Crystal; Space group; Functional; Ionic dielectric constant ε_ion
LiInMo2O8; C2/c; ML-r²SCAN; 11
CdZn4Te5; P3m1; ML-r²SCAN and r²SCAN+rVV10; 2.5
Mg7FeGe4O16; P-1; ML-r²SCAN+U and HSE06; 4.5
K3Gd(GeO3)3; Ama2; ML-r²SCAN and HSE06; 6
SrSc2Al2O7; I4/mmm; ML-r²SCAN and HSE06; 19
Ca3Hf2ZrN6; C2/m; ML-r²SCAN; 56
ScFe4Si3Bi2Sb6Se16; P-1; ML-r²SCAN and PBEsol+U; 9
Ca2ZnMoO6; Fm-3m; ML-r²SCAN; 49
Ca2NH4; Pnma; ML-r²SCAN; 8
CeZr3O8; P-1; ML-r²SCAN; 20
BaHfGeO5; P1; ML-r²SCAN; 12
pyrochlore Yb2Ti2O7; -; ML-r²SCAN and HSE06; 78
K3PO4; Pnma; ML-r²SCAN; 4.6
BaNiS2O8; R-3; ML-r²SCAN+U and HSE06; 5
Ca4ZrO6; R-3c; ML-r²SCAN; 20
SrMgNb2P4O15; R3; ML-r²SCAN; 6
C8H8Cl2CoN2Se2; C2/c; ML-r²SCAN+rVV10 and HSE06; 1.2
Ba2Zr7O16; R-3; ML-r²SCAN; 18
Cu3O4; I4_1/amd; ML-r²SCAN+U and HSE06; 2.3
AcUSbO6; P312; ML-PBEsol+U; 18
Lu2ZnSe4; C2/m; ML-r²SCAN; 10
NbOBr3; Cmcm; ML-r²SCAN and r²SCAN+rVV10; 6
Ba3Tm4VIrO11; P6_3mc; ML-PBEsol+U; 18
Ba3(BO3)2; R-3c; ML-r²SCAN; 8
BeNi2PO6; P1; ML-r²SCAN+U and HSE06; 5
IrRuF6; R-3; ML-r²SCAN+U and HSE06; 1.6
NaBeCl3; P-1; ML-r²SCAN and r²SCAN+rVV10; 2.6
AgCrTiSe4; Cm; ML-r²SCAN and PBEsol+U; 29
RbMg2InTe4; I-42m; ML-r²SCAN and r²SCAN+rVV10; 3.0
AgTl2PS4; Fdd2; ML-r²SCAN; 14
Sr2AlWO6; C2/c; ML-r²SCAN+U and HSE06; 18
Ba3Nb2Zn2O10; Pnma; ML-r²SCAN; 34